Surrogate-model predictions.

compound; space group; method; conduction spin splitting [meV]
ordered Mg0.5Zn0.5S; P-4m2; ML-r²SCAN+SOC; 0.0
C12H9BrOs4O; P-1; ML-r²SCAN+SOC; 0.0
C10H8Cl4N2Pt; P-3m1; ML-r²SCAN+SOC; 0.0
ZnPtWO6; P42nm; ML-r²SCAN+SOC; 3.0
SbOBr2; C2; ML-r²SCAN+SOC; 11.0
NbBr3I2; I-4; ML-r²SCAN+SOC; 0.7
C5H8P4O6; P21; ML-r²SCAN+SOC; 0.0
C8H20MnO4P2Te4; P21/c; ML-r²SCAN+SOC; 0.0
KMg2Zn2N2P; R-3m; ML-r²SCAN+SOC; 0.0
CsTaUO6; Imma; ML-r²SCAN+SOC; 0.0
C14H14B2I2O12Pt; P-1; ML-r²SCAN+SOC; 0.0
C16H11BrN2O3; P-1; ML-r²SCAN+SOC; 0.0
Cs2ZrAsPS6; P-3; ML-r²SCAN+SOC; 0.0
Al3CuSn3Se2S6; P-31c; ML-r²SCAN+SOC; 0.0
CuBi(BF4)F6; Pnma; ML-r²SCAN+SOC; 0.0
BaHI; P4/nmm; ML-r²SCAN+SOC; 0.0